# Approximate values from a learned model for real and hypothetical materials (not calculations)

ML-r2SCAN+rVV10 gives double-layer KF(H2O)2 (remark: this method failed a lab check) an ideal work of separation of 0.56 J/m^2.

ML-r2SCAN+rVV10 with HSE06 band edges gives Ir(001) on BaO(110) (rock salt structure) an electron injection barrier of 1.0 eV.

ML-HSE06 predicts that the point defect N_{O} in trirutile magnesium tantalate (remark: further charges may be stable) has a (0/-) defect level above the top of the valence band of 1.5 eV.

ML-r2SCAN gives Ca3B2N4 in R-3m a rigidity modulus of 38 GPa.

ML-r2SCAN with HSE06's shift gives a-Ti0.5Zr0.28Al0.22O1.89 (remark: a learned potential made the glass; this method failed a lab check) a predicted Tauc gap energy E_T of 4.2 eV.

ML-r2SCAN+D3 gives a-As12Te88 (remark: a learned potential made the glass) a predicted band gap (tail states excluded) of 0.9 eV.

ML-r2SCAN gives Li6O(PO4)Cl in F-43m a conduction-band effective mass of 0.6 m₀.

ML-r2SCAN with HSE06 band edges predicts that Sc3CoC4 on CdSe(10-10) (remark: this method failed a lab check) has an electron injection barrier of -0.3 eV.

an ML model of a learned potential predicts that a-Si19Te81 has a mass density of 4.9 g/cc.

ML-r2SCAN predicts that C19H14O2S3 in P-1 has an isotope-pure κ_ph at room temperature, averaged over directions (BTE, r2SCAN) of 1.5 W m-1 K-1.

ML-HSE06 predicts that the Ga3In4Ge6N15(102) surface in I-42d, No. 122 (from the bulk band edges) has an ionization potential (IP) of 6.4 eV.

ML-r2SCAN with HSE06 band edges gives Na on Hg's site in Hg3GeO5 in P4/nmm (in the growth that favours it most) (remark: further charges may be stable) a defect formation energy at mid-gap of 1.4 eV.